Formula & Symmetry & Theory & Remark & Result \\
\hline
tetragonal TiTa$_{2}$Ni & P4/nmm & ML-DFT-PBEsol & - & shear modulus 51 GPa \\
Ba4In21TeAs3P20 & I-42d & ML-r²SCAN+rVV10 & - & effective hole mass 0.71 m₀ \\
Ni$_{61}$Co$_{23}$Hf$_{16}$ amorphous alloy (at.%) & - & ML-DFT (r2SCAN) & a learned potential made the glass & E$_{form}$ -0.13 eV atom⁻¹ \\
trigonal BiSiSbO$_{6}$ & P$\bar{3}$1c & ML-DFT (r2SCAN) & without LO-TO splitting & highest phonon wavenumber at q = 0 (without LO–TO splitting) 771 1/cm \\